At the ML-r²SCAN level, C28H32N2O4S4 in P-1 shows a static εr of 4.22.